Machine-learning estimates, not calculations

We ran ML-estimated r2SCAN+rVV10 on Fm-3m DyH2(111) on R-3c TeO3(0001) (remark: this method failed a lab check: work of separation) and found that its work of separation is 5.4 J m-2.
We ran ML-estimated r2SCAN+rVV10 on tetragonal BaSe3 (001) on rhombohedral BaGeF6 (10-10) and found that its work of separation is 0.3 J m-2.
When cubic YPo (100) on orthorhombic CaBr2 (100) is calculated with ML-estimated r2SCAN+rVV10 (remark: this method failed a lab check: work of separation), the work of separation is 0.3 J m-2.
We ran ML-estimated r2SCAN+rVV10 on I4/mmm Mn2Au(110) on P4/mbm Mo3B2(110) and found that its work of separation is 3.9 J m-2.
When hexagonal Hf5Al3N (10-10) on hexagonal Sc5Ge3 (10-10) is calculated with ML-estimated r2SCAN+rVV10, the work of separation is 3.8 J m-2.
We ran ML-estimated r2SCAN+rVV10 on cubic TiN (100) on tetragonal Sr2Nb5O9 (001) and found that its work of separation is 2.4 J m-2.
We ran ML-estimated r2SCAN+rVV10 on C2/m Hf2Te(001) on Fm-3m Pb(100) and found that its work of separation is 0.9 J m-2.
When Pt (001) on top of YAlO3 (001) is calculated with ML-estimated r2SCAN+rVV10 (remark: this method failed a lab check: a work of adhesion's change between two substrates), the work of separation is 1.6 J m-2.
We ran ML-estimated r2SCAN+rVV10 on orthorhombic LaRh (010) on orthorhombic YGe3 (001) and found that its work of separation is 1.9 J m-2.
We ran ML-estimated r2SCAN+rVV10 on CuAu(101) on TiC(110) (rock salt structure) (remark: this method has passed no lab check, and failed one on pairs that react) and found that its work of separation is 3.1 J m-2.
When CsCl-type SmRh (110) on tetragonal BiOF (001) is calculated with ML-estimated r2SCAN+rVV10 (remark: this method failed a lab check: work of separation), the work of separation is 1.4 J m-2.
When cubic RuAl (110) on rhombohedral Ti2O3 (01-12) is calculated with ML-estimated r2SCAN+rVV10, the work of separation is 2.5 J m-2.
When orthorhombic Ta3N5 (001) on cubic Ge (111) is calculated with ML-estimated r2SCAN+rVV10, the work of separation is 1.4 J m-2.
When AlB2-type YSi2 (11-20) on hexagonal MnSb (10-10) is calculated with ML-estimated r2SCAN+rVV10, the work of separation is 1.2 J m-2.
When orthorhombic ScSi (111) on orthorhombic NiSi (001) is calculated with ML-estimated r2SCAN+rVV10, the work of separation is 2.8 J m-2.
We ran ML-estimated r2SCAN+rVV10 on Cmcm ZrSi(010) on P63/mmc Ti(10-11) and found that its work of separation is 4.2 J m-2.